{"formula": "AlSb–In0.375Al0.625As0.875Sb0.125 heterointerface on InP(001)", "xc": "ML-HSE06+SOC", "remark": "this method failed a lab check", "valence band offset of AlSb with respect to In0.375Al0.625As0.875Sb0.125 [eV]": 0.60}
{"formula": "InGaAs (In content 68.75%)–InGaAs (In content 18.75%) heterointerface on GaSb(110)", "xc": "ML-HSE06+SOC", "remark": "this method failed a lab check", "valence band offset of In0.6875Ga0.3125As with respect to In0.1875Ga0.8125As [eV]": -0.15}